Predictions of a model fitted to DFT for known or invented materials (not simulated directly).

Q: What does ML-r²SCAN+rVV10 give for tetragonal WO₃ (001) on top of hexagonal AlN (101̄0) (remark: this method failed a lab check)?
A: The W_sep is 1.16 J/m2.

Task: estimate the ML-r²SCAN+rVV10 result for Pm-3m TmTl(100) on F-43m AlP(111)A (remark: this method failed a lab check).
Answer: W_sep 2.61 J/m2

Task: estimate the ML-r²SCAN+rVV10 result for cubic Cu (111) on top of hexagonal LiNbO₂ (0001) (remark: this method failed a lab check).
Answer: W_sep 0.89 J/m2

Task: estimate the ML-r²SCAN+rVV10 result for orthorhombic Ni₂Ge (100) on top of SiO₂ (001) [P4₁2₁2] (remark: this method failed a lab check).
Answer: W_sep 1.71 J/m2

Q: What does ML-r²SCAN+rVV10 give for cubic LaPt₂ (110) on top of orthorhombic Zn₂SnO₄ (100) [spinel (110)] (remark: this method failed a lab check)?
A: The W_sep is 2.83 J/m2.

Task: estimate the ML-r²SCAN+rVV10 result for rhombohedral Al₄C₃ (0001) on top of cubic AlAs (110) (remark: this method failed a lab check).
Answer: W_sep 0.50 J/m2

Q: What does ML-r²SCAN+rVV10 give for Fd-3m LaNi2(110) on I41/a SrWO4(001) (remark: this method failed a lab check)?
A: The W_sep is 1.20 J/m2.

Task: estimate the ML-r²SCAN+rVV10 result for Pnma Cs2S(001) on I-4 ZnAl2Se4(100) (remark: this method failed a lab check).
Answer: W_sep 0.34 J/m2

Q: What does ML-r²SCAN+rVV10 give for orthorhombic BaCl₂ (001) on top of rhombohedral Ba₂BiSbO₆ (112̄0) (remark: this method failed a lab check)?
A: The W_sep is 0.61 J/m2.

Task: estimate the ML-r²SCAN+rVV10 result for cubic HfC (100) on top of orthorhombic Ag₃Sn (100) (remark: this method failed a lab check).
Answer: W_sep 1.61 J/m2

Task: estimate the ML-r²SCAN+rVV10 result for hexagonal CdS (112̄0) on top of cubic ScN (100), fit 2 (remark: this method failed a lab check).
Answer: W_sep 0.60 J/m2

Task: estimate the ML-r²SCAN+rVV10 result for P63/m Sr3GaN3(0001) on P-3m1 GeS2(0001) (remark: this method failed a lab check).
Answer: W_sep 0.66 J/m2

Task: estimate the ML-r²SCAN+rVV10 result for tetragonal K₂HgO₂ (001) on top of tetragonal BaTiO₃ (100) (remark: this method failed a lab check).
Answer: W_sep 1.47 J/m2

Q: What does ML-r²SCAN+rVV10 give for tetragonal Cu₂CdGeTe₄ (001) on top of tetragonal MnF₂ (110) (remark: this method failed a lab check)?
A: The W_sep is 0.38 J/m2.

Q: What does ML-r²SCAN+rVV10 give for hexagonal WB₂ (0001) on top of cubic RuTe₂ (100) (remark: this method failed a lab check)?
A: The W_sep is 2.81 J/m2.

Task: estimate the ML-r²SCAN+rVV10 result for cubic KI (100) on top of HfO₂ (011) [Pbca] (remark: this method failed a lab check).
Answer: W_sep 0.63 J/m2

Task: estimate the ML-r²SCAN+rVV10 result for cubic ThSe (100) on top of cubic SrO (100) (remark: this method failed a lab check).
Answer: W_sep 0.67 J/m2

Q: What does ML-r²SCAN+rVV10 give for cubic LaSe (100) on top of cubic MgO (100) (remark: this method failed a lab check)?
A: The W_sep is 0.47 J/m2.

Q: What does ML-r²SCAN+rVV10 give for tetragonal Ba₂OTe (001) on top of cubic HoAs (100) (remark: this method failed a lab check)?
A: The W_sep is 0.55 J/m2.

Q: What does ML-r²SCAN+rVV10 give for orthorhombic AlInN₂ (010) [wurtzite (10-10)] on top of tetragonal TiAl₃ (001) (remark: this method failed a lab check)?
A: The W_sep is 2.92 J/m2.

Task: estimate the ML-r²SCAN+rVV10 result for cubic HoTe (100) on top of rhombohedral Bi (0001) (remark: this method failed a lab check).
Answer: W_sep 0.61 J/m2

Task: estimate the ML-r²SCAN+rVV10 result for C2/c CaGa4O7(100) on I41/a CaMoO4(112) (remark: this method failed a lab check).
Answer: W_sep 1.42 J/m2

Q: What does ML-r²SCAN+rVV10 give for cubic Nb (100) on top of tetragonal CaGeN₂ (100) (remark: this method failed a lab check)?
A: The W_sep is 3.80 J/m2.

Task: estimate the ML-r²SCAN+rVV10 result for tetragonal AlGaAs₂ (001) [zincblende (100)] on top of rhombohedral Ni₃S₂ (101̄1), fit 3 (remark: this method failed a lab check).
Answer: W_sep 1.11 J/m2